- Y3IrTe2 [P-3m1]: ML-r2SCAN Im ε_inter at ħω = 0.5 eV 26.6
- Ga3Mg2Zn2 [#63]: ML-r2SCAN Im ε_inter at ħω = 0.5 eV 88
- I2Y9 [#11]: ML-r2SCAN+rVV10 Im ε_inter at ħω = 0.5 eV 46
- GaPdAl2 [P4/mmm]: ML-r2SCAN Im ε_inter at ħω = 0.5 eV 58
- LaPd2Ga [P4/mmm]: ML-r2SCAN Im ε_inter at ħω = 0.5 eV 46
- N6Sc7Zr2 [#12]: ML-r2SCAN+rVV10 Im ε_inter at ħω = 0.5 eV 35.3
- CoCuGa5Pd8Sn5 [#123]: ML-r2SCAN Im ε_inter at ħω = 0.5 eV 75
- La2Sb [#129]: ML-r2SCAN Im ε_inter at ħω = 0.5 eV 39.4
- Al2MgPd4Tm [#166]: ML-r2SCAN Im ε_inter at ħω = 0.5 eV 79
- Zn4Bi3 [P-1]: ML-r2SCAN Im ε_inter at ħω = 0.5 eV 58
- Au2CaGe6Mo3Th [#8]: ML-r2SCAN Im ε_inter at ħω = 0.5 eV 37.7
- Au4BMg2Pt2 [#139]: ML-r2SCAN Im ε_inter at ħω = 0.5 eV 59
- Al6MgRh5 [#71]: ML-r2SCAN Im ε_inter at ħω = 0.5 eV 61
- ordered Ba0.5Sr0.5InPt6 [#1]: ML-r2SCAN Im ε_inter at ħω = 0.5 eV 78
- AgCuMgPt [#216]: ML-r2SCAN Im ε_inter at ħω = 0.5 eV 65
- YIr4Pd3 [P4/mmm]: ML-r2SCAN Im ε_inter at ħω = 0.5 eV 127